Learned estimates of DFT results for materials that may not exist:

When a (10-10)-oriented surface of scandium zinc telluride (Sc₆ZnTe₂) (P-62m, #189) is calculated with ML-r2SCAN, the surface energy is 0.91 J m⁻².

We ran ML-r2SCAN on a (210)-oriented surface of intermetallic TiRh₃ (Pm-3m, #221) and found that its work function φ is 4.44 eV.

We ran ML-r²SCAN+rVV10 with HSE06 band edges on TlSbTe₂ (10-14) grown on AlTaO₄ (001) and found that its ΔE_v (TlSbTe₂ relative to AlTaO₄) is 4.10 eV.

We ran ML-r²SCAN+rVV10 on monolayer Sb2Te3 on CoSi2(111) and found that its W_ad (unrelaxed) is 0.66 J m⁻².

We ran ML-r²SCAN with HSE06 band edges on Cl incorporated on the O sublattice in cadmium scandium oxide (Cd₃Sc₄O₉) (R-3m, #166) (remark: further charges may be stable) and found that its donor level (0/+1) above E_v is 3.84 eV.

We ran ML-HSE06 on Ca1 Ga2 O6 Si1 (C2/c, #15) and found that its electronic dielectric constant is 2.90.

We ran ML-r2SCAN on Cl2 F1 H1 Sr2 (P-4m2, #115) (remark: without LO-TO splitting) and found that its highest phonon wavenumber at q = 0 (without LO–TO splitting) is 851 cm-1.

We ran ML-r²SCAN+rVV10 on Br2 Cl1 I3 La1 Rb3 (P2₁/c, #14) and found that its effective mass of electrons is 29 m₀.